- BaLuSi2AgTe5 (space group R3): ML-r2SCAN+rVV10 ΔH_f -0.77 eV atom⁻¹
- Nb4In3O8 (space group P-6m2): ML-r2SCAN+rVV10 ΔH_f -2.20 eV atom⁻¹
- ZrSiGe (space group P4/nmm): ML-rev-vdW-DF2 ΔH_f -0.63 eV atom⁻¹
- AlMgCuTe3 (space group Cc): ML-r2SCAN+rVV10 ΔH_f -0.58 eV atom⁻¹
- BiAg7Zn2Sr4 (space group Pmn21): ML-r²SCAN ΔH_f -0.32 eV atom⁻¹
- YNi5Si2 (space group Immm): ML-r²SCAN ΔH_f -0.60 eV atom⁻¹
- SbRuTcO6 (space group P-31c): ML-r²SCAN ΔH_f -1.36 eV atom⁻¹
- In2Al8Y5Tb5 (space group P4/mmm): ML-r²SCAN ΔH_f -0.49 eV atom⁻¹